Surrogate-model predictions

| formula | space group | system | theory | remark | result |
|---|---|---|---|---|---|
| zinc-blende SiGe | F-43m | As on Si's site next to F on Si's site, an ordered alloy | ML-predicted HSE06 | shallow levels aren't counted | location of ε(0/-1) above the valence band edge 1.02 eV |
| monoclinic ZrO2 | - | Ta occupying one Zr site next to a single Na atom replacing Zr | ML-estimated HSE06 | shallow levels aren't counted | position of the 0/-2 level above the VBM 1.44 eV |
| o-HfO2 | Pca21 | S on O's site next to Ta on Hf's site | estimated HSE06 | shallow levels aren't counted | location of ε(-4/-5) above the valence band edge 5.71 eV |
| θ-Al2O3 | C2/m | C in place of one O atom paired with Hf at an Al site | ML-HSE06 | shallow levels aren't counted | ε(+2/+1) referenced to the valence band edge 1.72 eV |
| α-quartz SiO2 | - | nearest-neighbor pair of a phosphorus atom occupying a silicon site and bromine replacing an oxygen atom | estimated HSE06 | shallow levels aren't counted | 0/-2 ionization level above the VBM 7.07 eV |
| 2H-MoS2 | P63/mmc | S vacancy beside As replacing a S atom | ML-estimated HSE06 | shallow levels aren't counted | +1/0 thermodynamic level (from VBM) 0 eV |
| BN | F-43m | O_N-F_i pair | ML-HSE06 | shallow levels aren't counted | transition level above valence band (+1/0) 0.2 eV |
| 4H-SiC | P63mc | F on Si's site next to Pd on C's site | surrogate HSE06 | shallow levels aren't counted | transition level above valence band (+2/+1) 0.58 eV |
| HfZrO4 | Pc | Ga_Hf-Li_i complex, an ordered alloy | ML-HSE06 | shallow levels aren't counted | transition level above valence band (0/-2) 5.1 eV |
| β-Ga2O3 | - | extra, interstitial fluorine atom beside iron at a gallium site | ML-estimated HSE06 | shallow levels aren't counted | thermodynamic -1/-2 level above the valence band 4.06 eV |
| wurtzite AlN | - | nearest-neighbor pair of Sn substituting for Al and Fe in place of one Al atom | estimated HSE06 | shallow levels aren't counted | 0/-2 thermodynamic level (from VBM) 4.9 eV |
| tetragonal SrTiO3 | - | Mo at a site normally held by Sr adjacent to the Na_Sr substitutional defect | ML-estimated HSE06 | shallow levels aren't counted | ε(+2/+1) referenced to the valence band edge 1.68 eV |
| hexagonal GaN | - | Cu_Ga-N_i pair | estimated HSE06 | shallow levels aren't counted | position of the +2/+1 level above the VBM 0.31 eV |
| tetragonal rutile SnO2 | - | single K interstitial in the first coordination shell of Li substituting for Sn | ML-HSE06 | shallow levels aren't counted | 0/-1 charge-state transition energy above the VBM 0.97 eV |
| hexagonal La2O3 | - | complex of Lu at a La site and an extra, interstitial H atom | estimated HSE06 | shallow levels aren't counted | ε(+1/-1) above the valence band maximum 3.42 eV |
| bromellite (BeO) | - | La on Be's site next to Li on Be's site | ML-predicted HSE06 | shallow levels aren't counted | +2/+1 ionization level above the VBM 0.04 eV |